Rough figures, taken from calculations and perturbed at random

At the approximate hybrid DFT (HSE06) level, the point defect V_Se in zinc-blende ZnSe (space group F-43m, no. 216) shows a transition level above valence band (+2/0) of 1.45 eV.
At the approximate hybrid DFT (HSE06) level, the H_i-N_i associate in monoclinic hafnium(IV) oxide (remark: H_i–N_i(-2) can rearrange into a lower defect; the host may rearrange around H_i–N_i(-2); the host may rearrange around H_i–N_i(-4); H_i–N_i(-4) may not be converged; H_i–N_i can rearrange into a lower defect) shows a transition level above valence band (-2/-4) of 5.1 eV.
According to approximate hybrid DFT (HSE06), the Cl_Se-Mo_W associate in 2H-tungsten(IV) selenide has a transition level above valence band (+1/0) of 1.03 eV.
According to approximate hybrid DFT (HSE06), Ta on Hf's site next to interstitial O in HfZrO4 (space group Pc) (an ordered alloy) has a transition level above valence band (+1/-1) of 1.94 eV.
According to approximate hybrid DFT (HSE06), vanadium at the Si position in 4H-carborundum has a transition level above valence band (+1/0) of 0.88 eV.
At the approximate hybrid DFT (HSE06) level, the N_O-Si_Ge associate in quartz-type germanium(IV) oxide shows a transition level above valence band (0/-1) of 3.92 eV.